Estimated by a model fitted to DFT

Crystal & Space group & System & Theory & Result \\
\hline
ZnO & - & F dopant on an O site next to a P dopant on a Zn site & ML-estimated HSE06 hybrid DFT & binding energy (positive if they attract) (F_O(+1) + P_Zn(+1) → F_O–P_Zn(+2)) -0.26 eV \\
polar orthorhombic HfO$_2$ & Pca2$_1$, orthorhombic & K dopant on a Hf site next to a Mg dopant on a Hf site & ML-HSE06 hybrid DFT & binding energy (positive if they attract) (K_Hf(0) + Mg_Hf(0) → K_Hf–Mg_Hf(0)) 1.86 eV \\
2H-WSe$_2$ & P6$_3$/mmc, hexagonal & B dopant on a W site next to a Si dopant on a W site & ML-estimated HSE06 hybrid DFT & binding energy (positive if they attract) (B_W(0) + Si_W(0) → B_W–Si_W(0)) 0.41 eV \\
AlN & - & Fe dopant on an Al site next to the K interstitial & ML-HSE06 hybrid DFT & binding energy (positive if they attract) (Fermi level at the valence band's top) -0.21 eV \\
h-BN & - & Ba dopant on a B site next to the H interstitial & estimated HSE06 hybrid DFT & binding energy (positive if they attract) (Ba_B(-1) + H_i(+1) → Ba_B–H_i(0)) 3.71 eV \\
ZnTe & - & N dopant on a Te site next to a Zr dopant on a Zn site & surrogate HSE06 hybrid DFT & binding energy (positive if they attract) (N_Te(-1) + Zr_Zn(+2) → N_Te–Zr_Zn(+1)) 1.03 eV \\
CaF$_2$ & Fm-3m, cubic & Te dopant on a F site next to the Li interstitial & estimated HSE06 hybrid DFT & binding energy (positive if they attract) (Fermi level at the conduction band's bottom) 0.39 eV \\
Ge & - & N at a substitutional site next to Te at a substitutional site & ML-HSE06 hybrid DFT & binding energy (positive if they attract) (Fermi level at mid-gap) 1.76 eV \\
zinc-blende SiGe & - & B dopant on a Si site next to a Mg dopant on a Ge site, chemically ordered alloy & ML-HSE06 hybrid DFT & binding energy (positive if they attract) (between neutral defects) 0.55 eV \\
α-quartz SiO$_2$ & P3$_2$21, trigonal & Ag dopant on a Si site next to the Na interstitial & ML-HSE06 hybrid DFT & binding energy (positive if they attract) (Ag_Si(-2) + Na_i(+1) → Ag_Si–Na_i(-1)) 2.85 eV \\
ZnSe & - & Li dopant on a Zn site next to a Sn dopant on a Zn site & estimated HSE06 hybrid DFT & binding energy (positive if they attract) (Li_Zn(-1) + Sn_Zn(0) → Li_Zn–Sn_Zn(-1)) 0.13 eV \\
tetragonal GeO$_2$ & - & K dopant on a Ge site next to the N interstitial & ML-predicted HSE06 hybrid DFT & binding energy (positive if they attract) (K_Ge(-3) + N_i(0) → K_Ge–N_i(-3)) 0.38 eV \\
HfZrO$_4$ & Pc, monoclinic & W dopant on a Zr site next to the O vacancy, chemically ordered alloy & ML-predicted HSE06 hybrid DFT & binding energy (positive if they attract) (W_Zr(+1) + v_O(+2) → W_Zr–v_O(+3)) 0.12 eV \\
zinc-blende GaP & F-43m & Se on P's site next to Y on Ga's site & ML-predicted HSE06 hybrid DFT & binding energy (positive if they attract) (Se_P(+1) + Y_Ga(0) → Se_P–Y_Ga(+1)) 0.13 eV \\
bixbyite In$_2$O$_3$ & - & Sc dopant on an In site next to a Zn dopant on an In site & ML-HSE06 hybrid DFT & binding energy (positive if they attract) (Sc_In(0) + Zn_In(-1) → Sc_In–Zn_In(-1)) 0.06 eV \\
CdTe & - & I dopant on a Te site next to the Na interstitial & ML-HSE06 hybrid DFT & binding energy (positive if they attract) (Fermi level at mid-gap) -0.3 eV \\
CuAu-type InGaAs$_2$ & - & Fe dopant on a Ga site next to a S dopant on an As site, chemically ordered alloy & estimated HSE06 hybrid DFT & binding energy (positive if they attract) (Fermi level at the conduction band's bottom) 0.63 eV \\
HfSiO4 & I41/amd & Mg on Si's site next to Na on Si's site & ML-predicted HSE06 hybrid DFT & binding energy (positive if they attract) (Mg_Si(0) + Na_Si(0) → Mg_Si–Na_Si(0)) 1.92 eV \\
GaAs & - & B dopant on a Ga site next to a Na dopant on a Ga site & ML-estimated HSE06 hybrid DFT & binding energy (positive if they attract) (between neutral defects) 0.36 eV \\
InGaZnO$_4$ & P2/m, monoclinic & B dopant on an In site next to a Fe dopant on an In site, chemically ordered alloy & ML-HSE06 hybrid DFT & binding energy (positive if they attract) (Fermi level at the valence band's top) 0.08 eV \\
MgO & - & Ge dopant on a Mg site next to an In dopant on a Mg site & ML-HSE06 hybrid DFT & binding energy (positive if they attract) (between neutral defects) 0.55 eV \\
corundum (Al$_2$O$_3$) & - & Cd dopant on an Al site next to a S dopant on an O site & ML-predicted HSE06 hybrid DFT & binding energy (positive if they attract) (Cd_Al(+1) + S_O(+4) → Cd_Al–S_O(+5)) 2.23 eV \\
hexagonal La2O3 & P-3m1 & As on La's site next to F on O's site & estimated HSE06 hybrid DFT & binding energy (positive if they attract) (As_La(-4) + F_O(+1) → As_La–F_O(-3)) 1.02 eV \\
zinc-blende BAs & - & In dopant on a B site next to the As vacancy & ML-predicted HSE06 hybrid DFT & binding energy (positive if they attract) (In_B(0) + v_As(-1) → In_B–v_As(-1)) 2.24 eV \\
GaN & - & Zr dopant on a Ga site next to the F interstitial & surrogate HSE06 hybrid DFT & binding energy (positive if they attract) (Fermi level at the conduction band's bottom) 1.04 eV \\
monoclinic ZrO2 & P21/c & interstitial N next to interstitial O & surrogate HSE06 hybrid DFT & binding energy (positive if they attract) (N_i(-2) + O_i(-2) → N_i–O_i(-4)) -0.42 eV \\
rhombohedral LaAlO$_3$ & R-3c, rhombohedral & C dopant on an O site next to the Al vacancy & ML-predicted HSE06 hybrid DFT & binding energy (positive if they attract) (C_O(+6) + v_Al(-1) → C_O–v_Al(+5)) 5.37 eV \\
antiferrodistortive SrTiO$_3$ & - & Cd dopant on a Ti site next to a Cl dopant on an O site & ML-estimated HSE06 hybrid DFT & binding energy (positive if they attract) (between neutral defects) 2.81 eV \\
Si2N2O & Cmc21 & Al on Si's site next to Cd on Si's site & surrogate HSE06 hybrid DFT & binding energy (positive if they attract) (between neutral defects) 0.71 eV \\
Si & - & Co interstitial next to the Mn interstitial & surrogate HSE06 hybrid DFT & binding energy (positive if they attract) (Fermi level at mid-gap) 0.08 eV \\
zinc-blende InP & F-43m & Sb on In's site next to Sb on In's site & ML-predicted HSE06 hybrid DFT & binding energy (positive if they attract) (Sb_In(+1) + Sb_In(+1) + e⁻ → Sb_In–Sb_In(+1)) 0.09 eV \\
beta-SiC & - & O dopant on a C site next to the Cu interstitial & estimated HSE06 hybrid DFT & binding energy (positive if they attract) (O_C(+2) + Cu_i(+1) → O_C–Cu_i(+3)) -0.91 eV \\